Estimated by a model fitted to DFT

estimated r2SCAN+rVV10 run on Nb(100)/Au(111) junction finished: work of separation = 3.84 J/m²